Values estimated by a neural network for possibly hypothetical materials:

Within ML-r2SCAN meta-GGA, Lu2ScRh3Sb2 (I4mm) is found to have a shear modulus μ of 51 GPa.
Mg$_{18}$GeSe$_6$S$_{13}$ (R3, no. 146) was studied in ML-r²SCAN+rVV10, where its m$_h$* equals 2.8 m_0.